Neural-network predictions for known or invented materials (not first-principles results):

- TiSe2 (0001) [P-3m1]/Si3Ge (110) [P-4m2] [diamond structure (100)] stack: ML-r²SCAN+rVV10 with HSE06 band edges (remark: this method failed a lab check) n-type SBH 0.42 eV
- PdSi (101) [Pnma]/PbZrO3 (001) [Pbam] stack: ML-r²SCAN+rVV10 with HSE06 band edges (remark: this method failed a lab check) n-type SBH 0.99 eV
- Pm-3m Ni3Ge(110) on P-3m1 La2O3(0001), fit 2: ML-r²SCAN+rVV10 with HSE06 band edges (remark: this method failed a lab check) n-type SBH 2.10 eV
- Hf (0001) [P63/mmc]/GaSb (110) [F-43m] stack: ML-r²SCAN+rVV10 with HSE06 band edges (remark: this method failed a lab check) n-type SBH 0.34 eV
- YH2 (110) [Fm-3m]/CdSe (11-20) [P63mc] stack: ML-r²SCAN+rVV10 with HSE06 band edges (remark: this method failed a lab check) n-type SBH -0.32 eV
- Ag (111) [Fm-3m]/AgLaOS (102) [P4/nmm] stack: ML-r²SCAN+rVV10 with HSE06 band edges (remark: this method failed a lab check) n-type SBH 1.05 eV
- C2/m TaSb2(20-1) on I4mm Pb2ZrTiO6(110) [perovskite (100)]: ML-r²SCAN+rVV10 with HSE06 band edges (remark: this method failed a lab check) n-type SBH 1.59 eV
- I4/mcm Zr2Ni(211) on R-3m GaGeTe(0001): ML-r²SCAN+rVV10 with HSE06 band edges (remark: this method failed a lab check) n-type SBH 0.63 eV
- Fm-3m Cu(100) on I-42m Cu2HgGeS4(001): ML-r²SCAN+rVV10 with HSE06 band edges (remark: this method failed a lab check) n-type SBH 0.19 eV
- I4/mmm WSi2(101) on I-42d CuAlSe2(101): ML-r²SCAN+rVV10 with HSE06 band edges (remark: this method failed a lab check) n-type SBH 1.08 eV
- Fe (110) [Im-3m]/NaCl (100) [Fm-3m] stack: ML-r²SCAN+rVV10 with HSE06 band edges (remark: this method failed a lab check) n-type SBH 2.25 eV
- PtSe2 (0001) [P-3m1]/LiB3O5 (100) [Pna21] stack: ML-r²SCAN+rVV10 with HSE06 band edges (remark: this method failed a lab check) n-type SBH 4.00 eV
- La (0001) [P63/mmc]/Ba5Nb4O15 (0001) [P-3m1] stack: ML-r²SCAN+rVV10 with HSE06 band edges (remark: this method failed a lab check) n-type SBH 0.49 eV
- BaMoO3 (111) [Pm-3m]/SrTiO3 (100) [Pm-3m] stack: ML-r²SCAN+rVV10 with HSE06 band edges (remark: this method failed a lab check) n-type SBH 0.18 eV
- Co2MnSi (111) [Fm-3m]/LiCl (100) [Fm-3m] stack: ML-r²SCAN+rVV10 with HSE06 band edges (remark: this method failed a lab check) n-type SBH 3.20 eV
- IrO2 (110) [P42/mnm]/LaVO4 (010) [P21/c] stack: ML-r²SCAN+rVV10 with HSE06 band edges (remark: this method failed a lab check) n-type SBH 2.28 eV